Calculated results with some random noise added

AlAs (F-43m), Sb migration by the interstitial mechanism, zinc-blende, charge +1 | approximate DFT-r2SCAN | E_mig for 3D diffusion: 1.13 eV